Estimates for ideal, clean interfaces

Within ML-estimated r2SCAN+rVV10, MoSe₂(0001) covered by Ta₂N(0001) (remark: this method failed a lab check: work of separation) is found to have a work of separation of 1.63 J m-2. I-42d AgAlTe2(110) on Fm-3m PbF2(111) was studied in ML-estimated r2SCAN+rVV10, where its work of separation equals 0.81 J m-2. Ga₄GeO₈(001) covered by Pd(111) was studied in ML-estimated r2SCAN+rVV10 (remark: this method failed a lab check: work of separation), where its work of separation equals 1.46 J m-2. Within ML-estimated r2SCAN+rVV10, TaNi₂(001) covered by LuS(100) is found to have a work of separation of 2.42 J m-2. Within ML-estimated r2SCAN+rVV10, Y₃TaO₇(110) covered by RuO₂(110) (remark: this method failed a lab check: work of separation) is found to have a work of separation of 1.48 J m-2. Within ML-estimated r2SCAN+rVV10, MoP₂(010) covered by TiTc(100) is found to have a work of separation of 4.45 J m-2. Within ML-estimated r2SCAN+rVV10, CaCN₂(112̄0) covered by TiIr₃(110) (remark: this method failed a lab check: work of separation) is found to have a work of separation of 1.19 J m-2. CdTe(110) covered by cubic La(111) was studied in ML-estimated r2SCAN+rVV10 (remark: this method failed a lab check: work of separation), where its work of separation equals 1.68 J m-2. Within ML-estimated r2SCAN+rVV10, Fd-3m Fe3O4(100) on Pnnm In4Se3(010) (remark: this method failed a lab check: work of separation) is found to have a work of separation of 0.55 J m-2. Pt₃Ge(112) covered by LaCu₂(101̄1) was studied in ML-estimated r2SCAN+rVV10, where its work of separation equals 3.41 J m-2. cubic SrZrO₃(110) covered by ScPt₃(110) was studied in ML-estimated r2SCAN+rVV10 (remark: this method failed a lab check: work of separation), where its work of separation equals 1.98 J m-2. Within ML-estimated r2SCAN+rVV10, Tl(0001) on ZnGa2O4(001) (spinel structure) (remark: this method failed a lab check: a work of adhesion's change between two substrates) is found to have a work of separation of 0.85 J m-2. Within ML-estimated r2SCAN+rVV10, Pt(001) in contact with Si-terminated RuSi(111) (remark: this method has passed no lab check, and failed one on pairs that react) is found to have a work of separation of 4.57 J m-2. Cr₂AlC(101̄0) covered by SrNb₄O₆(001) was studied in ML-estimated r2SCAN+rVV10, where its work of separation equals 1.02 J m-2. Within ML-estimated r2SCAN+rVV10, CaO₂H₂(0001) covered by Cu₂SnTe₃(101) (remark: this method failed a lab check: work of separation) is found to have a work of separation of 0.24 J m-2. Pd₇Se₄(100) covered by Hf₂Ge(101) was studied in ML-estimated r2SCAN+rVV10, where its work of separation equals 3.29 J m-2. TiS₂(0001) covered by HfSiO₄(100) was studied in ML-estimated r2SCAN+rVV10, where its work of separation equals 0.33 J m-2. P-3m1 Ta2C(0001) on I41/a CaMoO4(101) was studied in ML-estimated r2SCAN+rVV10 (remark: this method failed a lab check: work of separation), where its work of separation equals 1.36 J m-2. Within ML-estimated r2SCAN+rVV10, LaB₆(111) covered by Na(111) is found to have a work of separation of 1.11 J m-2. Pm-3m TmIn3(110) on Fm-3m La(111) was studied in ML-estimated r2SCAN+rVV10, where its work of separation equals 2.18 J m-2. Cmcm Pd3S(001) on F-43m ThNiSn(110) was studied in ML-estimated r2SCAN+rVV10 (remark: this method failed a lab check: work of separation), where its work of separation equals 3.14 J m-2. orthorhombic SrZrO₃(001) covered by AgGaS₂(101) was studied in ML-estimated r2SCAN+rVV10, where its work of separation equals 1.2 J m-2. Within ML-estimated r2SCAN+rVV10, HfS₃(001) covered by LiPd(0001) (remark: this method failed a lab check: work of separation) is found to have a work of separation of 2.06 J m-2. CaGeN₂(110) covered by AlB2-type YSi₂(112̄0) was studied in ML-estimated r2SCAN+rVV10 (remark: this method failed a lab check: work of separation), where its work of separation equals 1.65 J m-2.